{"formula": "junction between AlₓGa₁₋ₓAs (x = 0.125) and InₓAl₁₋ₓAs (x = 0.4375), coherently strained to (001)-oriented AlSb", "xc": "ML-HSE06+SOC", "estimated bandgap of In₀.₄₃₇₅Al₀.₅₆₂₅As [eV]": 0.90}
{"formula": "La6TaO12", "sg": "R-3", "xc": "ML-r²SCAN", "phonon contribution to the Helmholtz free energy (T = 200 K) [meV/atom]": 32.7}
{"formula": "In₃Ge", "sg": "I4/mmm, no. 139", "xc": "ML-r²SCAN", "ε_2 at 1.25 eV excluding the intraband (Drude) term": 45.3}
{"formula": "SrGa₆Bi₃Au", "sg": "P6̄m2, no. 187", "xc": "ML-r²SCAN", "remark": "probably metallic, and in good metals electrons carry most of the heat", "minimum lattice contribution to the thermal conductivity [W/mK]": 0.341}
{"formula": "AsRhTe", "sg": "P213", "case": "neutral As vacancy", "xc": "ML-r²SCAN+rVV10", "total magnetic moment difference (cell with one vacancy minus perfect cell) [Bohr magnetons]": 0.582}
{"formula": "Zr₃GeN₂", "sg": "Immm, no. 71", "xc": "ML-r²SCAN", "reflectance R(λ_dip) [%]": 47.7}
{"formula": "YMgO₂I", "sg": "P2₁/m, no. 11", "xc": "ML-r²SCAN", "longitudinal speed of sound [km/s]": 4.49}
{"formula": "AsP", "sg": "C2/m, no. 12", "xc": "ML-r²SCAN+rVV10", "cohesion energy calculated with SO coupling [eV per atom]": 3.36}
{"formula": "Mg₂SbPd₂Pt₄", "sg": "P1, no. 1", "xc": "ML-r²SCAN", "unscreened Drude plasma frequency ħω_p [eV]": 4.00}
{"formula": "NbAsPb₂WO₉", "sg": "Pna2₁, no. 33", "xc": "ML-HSE06", "refractive index (RI)": 2.22}
{"formula": "NiAl₂Se", "sg": "R3̄m, no. 166", "xc": "ML-r²SCAN+rVV10", "characteristic Debye temperature Θ [K]": 315}
{"formula": "ZnSnAs₂", "sg": "I4̄2d, no. 122", "case": "point defect Sn_{Zn}, under the most favorable growth conditions for the defect", "xc": "ML-r²SCAN with HSE06 band edges", "remark": "further charges may be stable", "formation energy (charge 0, Fermi level at VBM) [eV]": 1.41}
{"formula": "ZnY₅S₆", "sg": "C2/m, no. 12", "xc": "ML-r²SCAN+rVV10", "plasmonic FOM (−Re ε/Im ε) at 633 nm": 1.29}
{"formula": "BaCa₂La₃Y₂Pt₄Au₄", "sg": "P3̄m1, no. 164", "xc": "ML-r²SCAN", "ε_2 at 0.75 eV excluding the intraband (Drude) term": 43.0}
{"formula": "LiCdInTe₃", "sg": "Cm, no. 8", "xc": "ML-r²SCAN+rVV10 and r²SCAN", "average LO phonon energy [meV]": 21.0}
{"formula": "Hf3Zr2Fe", "sg": "Cmmm", "xc": "ML-r²SCAN", "ε_2 at 0.75 eV excluding the intraband (Drude) term": 56}